Calculated results with some random noise added

Within approximate HSE06, fluorine in an interstitial position neighboring a substitutional carbon impurity at the oxygen site in monoclinic hafnia [P2₁/c] (remark: C_O–F_i can rearrange into a lower defect; the host may rearrange around F_i(0); F_i can rearrange into a lower defect) is found to have a pair binding energy (neutral pair from neutral constituents, positive = bound) of 3.51 eV. Within approximate HSE06, interstitial oxygen neighboring a substitutional hafnium impurity at the indium site in bixbyite indium(III) oxide [Ia3̄] is found to have a pair binding energy (Fermi energy at the conduction band edge, positive = bound) of 1.45 eV.